6H-Ba₃CoIr₂O₉, (10-10) face by ML-r2SCAN meta-GGA => E_ads of CO (r2SCAN) -1.09 eV
La7Ba3O2 [Cmmm], (010) surface by ML-RPBE => RPBE adsorption energy of O -2.60 eV